Machine-learning estimates, not calculations

Calculations on a ScSb(100) [Fm-3m]/YCuO2(11-20) [P63/mmc] junction with ML-r²SCAN+rVV10 (remark: this method failed a lab check: work of separation) yield an ideal work of separation of 1.08 J/m2.
Calculations on Pd(111) deposited on NaF(001) (rock salt structure) with ML-r²SCAN+rVV10 (remark: this method failed a lab check: a work of adhesion's change between two substrates) yield an ideal work of separation of 0.47 J/m2.
Calculations on a LaPb3(100) [Pm-3m]/Na2Te(110) [Fm-3m] junction with ML-r²SCAN+rVV10 (remark: this method failed a lab check: work of separation) yield an ideal work of separation of 0.71 J/m2.
Calculations on a NiSb(10-10) [P63/mmc]/Ta6S(10-1) [C2/c] junction with ML-r²SCAN+rVV10 yield an ideal work of separation of 2.5 J/m2.
With ML-r²SCAN+rVV10, we obtain for a MgAg(100) [Pm-3m]/WS2(0001) [P63/mmc] junction (remark: this method failed a lab check: work of separation) an ideal work of separation of 0.88 J/m2.
Calculations on a TaRu(101) [P4/mmm]/LaNi2(110) [Fd-3m] junction with ML-r²SCAN+rVV10 yield an ideal work of separation of 3.77 J/m2.
Calculations on a Li2S(110) [Fm-3m]/Ca3WO6(10-1) [P21/c] junction with ML-r²SCAN+rVV10 yield an ideal work of separation of 1.18 J/m2.
Calculations on an As(0001) [R-3m]/Ta5Si3(110) [I4/mcm] junction with ML-r²SCAN+rVV10 yield an ideal work of separation of 2.44 J/m2.
With ML-r²SCAN+rVV10, we obtain for a Gd2BiO2(101) [I4/mmm]/Co2MnSi(111) [Fm-3m] junction an ideal work of separation of 2.44 J/m2.
With ML-r²SCAN+rVV10, we obtain for a TaO2(100) [P42/mnm]/Si(111) [Fd-3m] junction (remark: this method failed a lab check: work of separation) an ideal work of separation of 1.53 J/m2.
With ML-r²SCAN+rVV10, we obtain for an OsSi(110) [P213]/RuSi(110) [P213] junction an ideal work of separation of 5.62 J/m2.
With ML-r²SCAN+rVV10, we obtain for a ZrSi2(001) [Cmcm]/V2C(111) [Pbcn] junction an ideal work of separation of 3.58 J/m2.
With ML-r²SCAN+rVV10, we obtain for a CaAg(001) [Cmcm]/Si(100) [Fd-3m] junction (remark: this method failed a lab check: work of separation) an ideal work of separation of 2.31 J/m2.
With ML-r²SCAN+rVV10, we obtain for a ZrNi3(10-11) [P63/mmc]/YCuS2(100) [Pnma] junction (remark: this method failed a lab check: work of separation) an ideal work of separation of 2.09 J/m2.
Calculations on a LaRh(010) [Cmcm]/CsPbCl3(100) [Pm-3m] junction with ML-r²SCAN+rVV10 (remark: this method failed a lab check: work of separation) yield an ideal work of separation of 1.11 J/m2.
Calculations on Pbam PbZrO3(001) on Pnnm OsP2(101) with ML-r²SCAN+rVV10 yield an ideal work of separation of 1.47 J/m2.
Calculations on a Cu(110) [Fm-3m]/TiTc(110) [Pm-3m] junction with ML-r²SCAN+rVV10 yield an ideal work of separation of 3.85 J/m2.
Calculations on an Ir(110) [Fm-3m]/LiZn(111) [Fd-3m] junction with ML-r²SCAN+rVV10 yield an ideal work of separation of 3.92 J/m2.
Calculations on a CoGe(100) [C2/m]/Li(110) [Im-3m] junction with ML-r²SCAN+rVV10 yield an ideal work of separation of 2.35 J/m2.
With ML-r²SCAN+rVV10, we obtain for a MgTi2O5(001) [Cmcm]/CdS(110) [F-43m] junction an ideal work of separation of 0.59 J/m2.
With ML-r²SCAN+rVV10, we obtain for a FeNi3(111) [Pm-3m]/SrMg(110) [Pm-3m] junction an ideal work of separation of 2.43 J/m2.
With ML-r²SCAN+rVV10, we obtain for a Ta(110) [Im-3m]/BaAu2O4(112) [I41/a] junction (remark: this method failed a lab check: work of separation) an ideal work of separation of 6.55 J/m2.
Calculations on a NbAs(103) [I41md]/HoRh(110) [Pm-3m] junction with ML-r²SCAN+rVV10 yield an ideal work of separation of 2.58 J/m2.
Calculations on a Ru(0001) [P63/mmc]/Ni2Si(100) [Pnma] junction with ML-r²SCAN+rVV10 yield an ideal work of separation of 4.4 J/m2.
Calculations on a Co2FeAl(100) [Fm-3m]/LaSF(101) [P4/nmm] junction with ML-r²SCAN+rVV10 (remark: this method failed a lab check: work of separation) yield an ideal work of separation of 2.08 J/m2.
Calculations on a Tm(0001) [P63/mmc]/Cr2O3(01-12) [R-3c] junction with ML-r²SCAN+rVV10 (remark: this method failed a lab check: work of separation) yield an ideal work of separation of 3.47 J/m2.
With ML-r²SCAN+rVV10, we obtain for a NdTe(100) [Fm-3m]/MgF2(110) [P42/mnm] junction (remark: this method failed a lab check: work of separation) an ideal work of separation of 0.69 J/m2.
With ML-r²SCAN+rVV10, we obtain for P63/mmc Ta2AlC(0001) on P42/mnm Ti2N(110) an ideal work of separation of 4.25 J/m2.
With ML-r²SCAN+rVV10, we obtain for Im-3m Ta(110) on P42/n Hf3Ge(110) an ideal work of separation of 4.39 J/m2.
With ML-r²SCAN+rVV10, we obtain for a W(110) [Im-3m]/ZrS3(001) [P21/m] junction (remark: this method failed a lab check: work of separation) an ideal work of separation of 2.34 J/m2.
With ML-r²SCAN+rVV10, we obtain for an AuI(001) [P42/ncm]/ZnSnSb2(100) [I-42d] junction an ideal work of separation of 0.34 J/m2.
Calculations on P6422 TaSi2(0001) on P6/mmm YbSi2(11-20) with ML-r²SCAN+rVV10 yield an ideal work of separation of 2.37 J/m2.